A fitted model's guesses (not calculations)

Cs₂Rb₂₂Tl₇Bi₂Br₃₇ [P1̄, triclinic] was studied in ML-r2SCAN+rVV10, where its estimated band gap including spin-orbit coupling equals 2.59 eV.

Within ML-r2SCAN, Nd₃Cu₇Ni₂Pd₆ [Pnnm, orthorhombic] is found to have a transverse speed of sound of 2.38 km s⁻¹.

TiTaZn₂ [P4/mmm, tetragonal] was studied in ML-r2SCAN, where its Im ε_inter at ħω = 2 eV equals 16.3.

Within ML-r2SCAN, Mg₂Si₃Pb₃Cl₂O₁₀ [Cmcm, orthorhombic] (300 K) is found to have a 50% quantile of the κL-weighted phonon frequency distribution of 40.9 1/cm.